compound	symmetry	functional	electron work function [eV]
tetragonal LaYScZn(001) slab	P4mm	ML-r2SCAN meta-GGA	2.89